Compound, Functional, Electron barrier [eV]
Rh(001) coating on LiF(110), ML-r2SCAN+rVV10 with HSE06 band edges, 6.2